Please note that all values here are machine-learned estimates of the indicated method's results, not actual calculations or measurements. Some random noise has been added.

Density functional theory with ML-predicted HSE06 puts the defect-pair binding energy (all species neutral, positive for attraction) for a single P atom replacing Sn in the first coordination shell of one Al atom in an interstitial position in SnO at 0.4 eV.
If you need the relaxed separation energy per unit area for a film of NiAl(110) on α-MoB-type WB(112) with 6.9 atoms of B per square nanometre at the interface (remark: this method has passed no lab check, and failed one on pairs that react), ML-predicted r2SCAN+rVV10 gives 3.3 J/m².
Note on the first-neighbour pair formed by a single Au interstitial and the Sn-on-In substitution in zinc-blende InP: pair binding energy (neutral charge states, negative if unbound) with ML-predicted HSE06 is 0.4 eV.
With ML-predicted r2SCAN, the dopant segregation energy (positive if the dopant prefers the semiconductor interior to every interface site) for the Sb (arsenic type)/Si(110) interface with substitutional In (remark: an idealized interface) is -0.8 eV.
Turning to an interface between amorphous Sc0.8Y0.2O1.5 and Si(001) containing an extra Li atom between lattice sites (remark: an idealized interface; a learned potential made the glass), the ML-predicted r2SCAN solute segregation energy (energy with the dopant at its preferred interface site less that with it in the semiconductor) amounts to -1.7 eV.
We consider the Cd(0001)/B-ended aluminium diboride-type NbB2(0001) stack with S at an areal density of 3.4 nm^-2 between the layers (remark: this method has passed no lab check, and failed one on pairs that react), for which the ML-predicted r2SCAN+rVV10 relaxed work of separation (impurity left on the energetically preferred surface) is 1.3 J/m2.
Applied to one Cl atom in an interstitial position placed at the amorphous Hf0.6Mg0.4O1.6-on-Si(001) interface (remark: an idealized interface; a learned potential made the glass), ML-predicted r2SCAN gives the solute segregation energy (energy with the dopant at its preferred interface site less that with it in the semiconductor) as -4.70 eV.
The short answer is that the ML-predicted r2SCAN interfacial segregation energy (energy at the preferred interface site, taking the semiconductor interior as zero) for the Nb5Si3 (relaxed from COD 1528784)/SiGe(001) heterointerface hosting a single W interstitial (remark: an idealized interface) is -3.06 eV.
For a system consisting of a monovacancy with three Te substituted in its first shell in germanium after capturing one Pt atom in an interstitial position (remark: all defects neutral), the ML-predicted HSE06 interstitial-to-cluster binding energy is 1.4 eV.
At the ML-predicted HSE06 level, the binding energy (separated minus paired, all defects neutral) for the first-neighbour pair formed by As at a site normally held by Si and the Hf monovacancy in hafnon, HfSiO4 is 5.8 eV.
For the 1NN complex of substitutional C on the Cu site with interstitial vanadium in cuprite Cu2O, the ML-predicted HSE06 pair binding strength (energy by which the neutral pair lies below its separate neutral constituents) is 0.8 eV.
What does ML-predicted r2SCAN give for the best-site segregation energy (interface minus semiconductor interior) of a substitutional S atom at an interface site in the amorphous Y0.9Hf0.1O1.55/SiGe3(001) stack (remark: an idealized interface; a learned potential made the glass)? -1.0 eV.
With exchange and correlation described by ML-predicted HSE06, the pair stabilization energy (energy saved by combining two neutral defects into a neutral complex) for Ca occupying one W site immediately neighbouring an added Sc atom on top of the layer in monolayer WS2 is 2.69 eV.
For the segregation energy per atom (most stable interface position minus a position inside the semiconductor) for an interface between Ga and Si(111) containing an extra Pt atom between lattice sites (remark: an idealized interface), the ML-predicted r2SCAN value is -2.31 eV.
For Rh(111) on X1 oxyorthosilicate-type La2SiO5(100) with 9.5 atoms of Cl per square nanometre between them (remark: this method failed a lab check: a work of adhesion's change between two substrates), we find the ML-predicted r2SCAN+rVV10 impurity-modified work of separation to be 0.8 J/m2.
[ML-predicted HSE06] The defect-pair binding energy (all species neutral, positive for attraction) for a single B atom replacing Si and substitutional Cl on the Si site side by side in Si is about 1.7 eV.
